Approximate values from a learned model for known or invented materials

With ML-r2SCAN+U, we obtain for Ba5NiSc2Fe4O15 in Cc a conduction-band effective mass of 18.0 m₀.
Calculations on monoclinic Al4Rb4Te7S in #7 with ML-r2SCAN+rVV10 yield a conduction-band effective mass of 0.55 m₀.
Calculations on NiNCl2 in C2/m with ML-r2SCAN+U+rVV10 yield a conduction-band effective mass of 9.3 m₀.
With ML-r2SCAN, we obtain for hexagonal Ba7H12Cl2 in #174 a conduction-band effective mass of 2.00 m₀.
With ML-r2SCAN, we obtain for triclinic Hf3Fe4O12 in #2 a conduction-band effective mass of 18.0 m₀.
With ML-r2SCAN+rVV10, we obtain for monoclinic Mn3Na2I8 in #12 a conduction-band effective mass of 2.06 m₀.
Calculations on monoclinic TlNaK2Cl6 in #14 with ML-r2SCAN+rVV10 yield a conduction-band effective mass of 1.09 m₀.
Calculations on rhombohedral Sn3AgSc5Se11 in #148 with ML-r2SCAN+rVV10 yield a conduction-band effective mass of 1.11 m₀.
With ML-r2SCAN, we obtain for monoclinic InMg3N3 in #9 a conduction-band effective mass of 0.186 m₀.
Calculations on trigonal SnRb2Br6 in #162 with ML-r2SCAN+rVV10 yield a conduction-band effective mass of 0.62 m₀.
With ML-r2SCAN, we obtain for monoclinic ScO2 in #12 a conduction-band effective mass of 1.67 m₀.
Calculations on Th4HgH13C21Br8N5 in P21/m with ML-r2SCAN+rVV10 yield a conduction-band effective mass of 4.0 m₀.
Calculations on monoclinic Mo4(C2S4)(PS4)2·2H2O in #14 with ML-r2SCAN+U+rVV10 yield a conduction-band effective mass of 3.1 m₀.
With ML-r2SCAN, we obtain for triclinic CoIn2S4 in #2 a conduction-band effective mass of 2.10 m₀.
Calculations on trigonal Pa2RaS6 in #162 with ML-r2SCAN+rVV10 yield a conduction-band effective mass of 12.1 m₀.
Calculations on tetragonal TiBeLi2O4 in #116 with ML-r2SCAN yield a conduction-band effective mass of 2.47 m₀.